# Approximate values from a learned model for real and hypothetical materials (not calculations)

## BeB2P2H4O7 [P-1]
ML-r²SCAN+rVV10 results
estimated E_gap: 6.9 eV

## AgCu2TaS4(001) [P-42m], from the bulk band edges
ML-HSE06 results
VBM depth below vacuum: 4.8 eV

## a-Nb31In18Si23Se28
ML-r²SCAN with HSE06's shift results
remark: a learned potential made the glass; this method failed a lab check
estimated band gap energy by the Tauc method: 1.7 eV

## SnAu2Ga6 [Immm]
ML-r2SCAN results
plasma energy: 6.3 eV

## Zn2SnGeP4 [I-4], Al on Zn's site
ML-HSE06 results
remark: further charges may be stable
(+/0) level relative to the valence band maximum: 1.8 eV

## Ca3Ni7Ag2 [R-3m]
ML-r2SCAN results
plasma energy: 2.9 eV

## Fe solute in Ta at 800 K
ML-r2SCAN results
Gibbs free energy of grain boundary segregation: -0.9 eV

## ordered In0.5Al0.5P(11-20) [R3m]
ML-r²SCAN+rVV10 results
VBM depth below vacuum: 5.7 eV